Rough figures, taken from calculations and perturbed at random

* AlN (P63mc), Br migration by the interstitial mechanism, wurtzite, charge +1: approximate r2SCAN (remark: In r2SCAN another form that isn't compact lies up to 0.2 eV below the one that the barrier counts from) diffusion barrier (in all three dimensions) 1.71 eV
* 4H-SiC, C on Si's site next to Ga on Si's site: approximate HSE06 CBM-referenced depth of ε(0/-1) 2.5 eV